Estimated by a model fitted to DFT

estimated r²SCAN+rVV10 run on tetragonal Ti4O5(001) on cubic PbS(100) (remark: this method failed a lab check: work of separation) finished: work of separation = 1.17 J/m^2
estimated r²SCAN+rVV10 run on Cmcm SrSn(001) on Fm-3m Al(111) finished: work of separation = 1.11 J/m^2
estimated r²SCAN+rVV10 run on CsCl-type SmRh(111) on hexagonal Ti(10-10) finished: work of separation = 4.18 J/m^2
estimated r²SCAN+rVV10 run on cubic Pd3Sn(100) on tetragonal CdZnTe2(001) [zincblende (100)] (remark: this method failed a lab check: work of separation) finished: work of separation = 1.73 J/m^2
estimated r²SCAN+rVV10 run on hexagonal La(0001) on monoclinic MgGeO3(110) (remark: this method failed a lab check: work of separation) finished: work of separation = 1.14 J/m^2
estimated r²SCAN+rVV10 run on HfO2(210) (polar orthorhombic hafnia type) covered by Mo(110) (remark: this method failed a lab check: a work of adhesion's change between two substrates) finished: work of separation = 1.8 J/m^2
estimated r²SCAN+rVV10 run on F-43m GaSb(111)A on R-3m La2GeI2(0001) finished: work of separation = 0.24 J/m^2
estimated r²SCAN+rVV10 run on R-3m Bi4Se3(0001) on P63/mmc SrAgP(0001) (remark: this method failed a lab check: work of separation) finished: work of separation = 0.96 J/m^2
estimated r²SCAN+rVV10 run on Imm2 Cu2SnTe3(010) on Pnma LaYO3(100) (remark: this method failed a lab check: work of separation) finished: work of separation = 0.94 J/m^2
estimated r²SCAN+rVV10 run on P6/mmm AlB2(10-11) on Fm-3m NaI(100) (remark: this method failed a lab check: work of separation) finished: work of separation = 0.31 J/m^2
estimated r²SCAN+rVV10 run on Fm-3m Co(110) on Cmcm Y3Ge4(001) finished: work of separation = 2.89 J/m^2
estimated r²SCAN+rVV10 run on tetragonal Zr2Si(211) on rhombohedral PdCoO2(01-12) finished: work of separation = 3.64 J/m^2